Surrogate-model predictions

Formula, Symmetry, System, Theory, Remark, Result
4H-SiC, P63mc, Be on Si's site next to interstitial Fe, ML-predicted HSE06, shallow levels aren't counted, ε(0/-1) above the valence band maximum 1.65 eV
monoclinic HfO2, -, first-neighbour pair formed by N at a site normally held by O and the Be-on-Hf substitution, ML-estimated HSE06, shallow levels aren't counted, ε(+3/+2) referenced to the valence band edge 1.48 eV
β-Si3N4, P63/m, S_N-H_i pair, surrogate HSE06, shallow levels aren't counted, thermodynamic charge transition level (+2/0) from the valence band 2.28 eV
"Hf0.5Zr0.5O2 in hafnia's polar orthorhombic form, with Hf and Zr in alternate (001) planes", -, nearest-neighbour configuration of the Cu-on-Hf substitution and Sr substituting for Zr, ML-predicted HSE06, shallow levels aren't counted, E(-1/-2) − E_VBM 1.64 eV
low quartz (SiO2), -, Ge on Si's site next to P on O's site, ML-predicted HSE06, shallow levels aren't counted, transition level above valence band (+4/+3) 0.08 eV
hexagonal GaN, -, complex of a vacancy left by a missing Ga atom and a vacant Ga site at nearest-neighbour separation, surrogate HSE06, shallow levels aren't counted, ε(+2/+1) − E_V 0.35 eV
rutile TiO2, -, 1NN complex of Ge occupying one Ti site with the S_O substitutional defect, ML-HSE06, shallow levels aren't counted, (+8/+6) level measured from the valence band maximum 0.54 eV
bixbyite Y2O3, -, nearest-neighbour pair of the O vacancy and the Ti-on-Y substitution, ML-HSE06, shallow levels aren't counted, thermodynamic charge transition level (0/-1) from the valence band 4.9 eV
alpha-Al2O3, R-3c, nearest-neighbour configuration of the Li_Al substitutional defect and substitutional C on the O site, surrogate HSE06, shallow levels aren't counted, (-3/-4) level measured from the valence band maximum 5.56 eV
h-BN, P63/mmc, nearest-neighbour configuration of Hf substituting for B and a single O interstitial, ML-predicted HSE06, shallow levels aren't counted, E(+1/-1) − E_VBM 2.03 eV
beta-Ga2O3, C2/m, "Zr on Ga's site next to interstitial vanadium (V, which isn't a vacancy)", ML-estimated DFT-HSE06, shallow levels aren't counted, E(+4/+3) - E_VBM 1.59 eV
Cu2O, Pn-3m, Sr_Cu-Sr_Cu pair, ML-HSE06, shallow levels aren't counted, ε(+2/0) above the valence band maximum 1.32 eV
zirconium silicate (ZrSiO4), I41/amd, N interstitial defect complexed with a vanadium interstitial defect, ML-HSE06, shallow levels aren't counted, charge-state transition level (6+/5+) referenced to the VBM 0.01 eV
2H-MoS2, -, Ca on Mo's site next to Hf on Mo's site, estimated HSE06, shallow levels aren't counted, ε(-2/-3) referenced to the valence band edge 1.34 eV
hexagonal La2O3, -, Al_La substitution paired with Re in place of one La atom, ML-HSE06, shallow levels aren't counted, "-3/-4 level, VBM-referenced 5.05 eV"
zircon-type HfSiO4, -, missing oxygen atom beside substitutional lanthanum on the silicon sublattice, estimated HSE06, shallow levels aren't counted, -2/-3 charge-state transition energy above the VBM 6.83 eV
silicon, -, 1NN complex of the Li interstitial with an interstitial H atom, surrogate HSE06, shallow levels aren't counted, (+2/0) level measured from the valence band maximum 0.09 eV